# Predictions of a model fitted to DFT for known or invented materials (not simulated directly)

zirconium tantalum oxide glass (Zr0.51Ta0.49O2.245)
functional: ML-r2SCAN+rVV10
remark: a learned potential made the glass
Young's modulus E: 115 GPa

amorphous As₀.₀₆Sb₀.₃₄Te₀.₃₉S₀.₂₁
functional: ML-r2SCAN+rVV10
remark: a learned potential made the glass
Young's modulus E: 20.5 GPa

amorphous Ga₀.₄₂As₀.₂₄P₀.₀₉S₀.₂₅
functional: ML-r2SCAN+rVV10
remark: a learned potential made the glass
Young's modulus E: 61 GPa

S-As-Ge glass (40 at.% As and 3 at.% Ge, balance S)
functional: ML-r2SCAN+rVV10
remark: a learned potential made the glass
Young's modulus E: 14.5 GPa

amorphous Zn86Hf14 oxide
functional: ML-r2SCAN+rVV10
remark: a learned potential made the glass
Young's modulus E: 96 GPa

amorphous Hf₀.₅₉Y₀.₄₁O₁.₇₉
functional: ML-r2SCAN+rVV10
remark: a learned potential made the glass
Young's modulus E: 134 GPa

amorphous Ge₀.₁₂Sb₀.₀₇Se₀.₈₁
functional: ML-r2SCAN+rVV10
remark: a learned potential made the glass
Young's modulus E: 13.6 GPa

amorphous silicon-boron-hydrogen (23 at.% Si, 64 at.% B and 13 at.% H, density 1.849 g/cm³)
functional: ML-r2SCAN+rVV10
remark: a learned potential made the glass
Young's modulus E: 116 GPa